Neural-network predictions for possibly hypothetical materials.

- K6Sc2Mn3TlBr18 (P-1, No. 2): ML-r²SCAN+U+rVV10 (remark: without LO-TO splitting) top zone-centre optical mode 256 cm-1
- LiGaTi2O6 (P1, No. 1): ML-r2SCAN meta-GGA (remark: without LO-TO splitting) top zone-centre optical mode 763 cm-1
- MgGeB2O6 (C2/c, No. 15): ML-r²SCANh (remark: without LO-TO splitting) top zone-centre optical mode 1225 cm-1
- Rb2SrPuO4 (P2/m, No. 10): ML-r2SCAN meta-GGA (remark: without LO-TO splitting) top zone-centre optical mode 504 cm-1
- Hf3Al2Ge4S2N10 (I4/mmm, No. 139): ML-r2SCAN meta-GGA (remark: without LO-TO splitting) top zone-centre optical mode 882 cm-1
- CaScTi2As3O14 (P1, No. 1): ML-r2SCAN meta-GGA (remark: without LO-TO splitting) top zone-centre optical mode 942 cm-1
- CaPdAg3 (P21/m, No. 11): ML-r2SCAN meta-GGA (remark: without LO-TO splitting) top zone-centre optical mode 204 cm-1
- SrAu2F8 (I422, No. 97): ML-r2SCAN meta-GGA (remark: without LO-TO splitting) top zone-centre optical mode 597 cm-1